Rough figures, taken from calculations and perturbed at random

1. monoclinic HfO2 (P21/c), La on Hf's site next to W on Hf's site: approximate HSE06 (+1/+2) charge transition level above the VBM -0.22 eV
2. low quartz (silicon(IV) oxide), O vacancy defect complexed with a Ge substitutional on Si: approximate HSE06 complex binding energy for E$_F$ at midgap (> 0 is attractive) 1.53 eV
3. wurtzite beryllium monoxide (P6$_3$mc), O vacancy defect complexed with a F substitutional on O: approximate HSE06 complex binding energy for F$_{O}^{0}$ + Vac$_{O}^{0}$ → (F$_{O}$-Vac$_{O}$)$^{0}$ (> 0 is attractive) 1.09 eV
4. 4H-carborundum, C self-interstitial complexed with an As substitutional on Si: approximate HSE06 (+2/+3) charge transition level above the VBM 0.36 eV
5. diamond cubic elemental silicon (Fd$\bar{3}$m), Cl in an interstitial position complexed with a substitutional Se atom: approximate HSE06 complex binding energy for neutral defects (> 0 is attractive) 1.67 eV
6. sinoite (disilicon dinitride oxide), H in an interstitial position complexed with a B substitutional on Si: approximate HSE06 (remark: B_Si–H_i(-2) is lower with its parts further apart) (−2/0) charge transition level above the VBM 5.15 eV
7. β-gallia (C2/m), Zr substitutional on Ga complexed with a Li substitutional on Ga: approximate HSE06 complex binding energy for Li$_{Ga}^{0}$ + Zr$_{Ga}^{+1}$ → (Li$_{Ga}$-Zr$_{Ga}$)$^{+1}$ (> 0 is attractive) 0.24 eV
8. cadmium(II) telluride (F$\bar{4}$3m), Na$_{i}$ migration, zinc-blende, charge state +1: approximate HSE06 migration barrier in all three dimensions 0.42 eV
9. α-Al2O3 (R-3c), C on O's site next to Hf on Al's site: approximate HSE06 (remark: C_O–Hf_Al(+7) may not be converged; C_O–Hf_Al(+5) may not be converged; the host may rearrange around C_O–Hf_Al(+5); the host may rearrange around C_O–Hf_Al(+7)) (+5/+7) charge transition level above the VBM 0.57 eV
10. beta-trisilicon tetranitride, O in an interstitial position complexed with a C substitutional on Si: approximate HSE06 (remark: C_Si–O_i(0) can rearrange into a lower defect; C_Si–O_i can rearrange into a lower defect) complex binding energy for C$_{Si}^{0}$ + O$_{i}^{0}$ → (C$_{Si}$-O$_{i}$)$^{0}$ (> 0 is attractive) 1.33 eV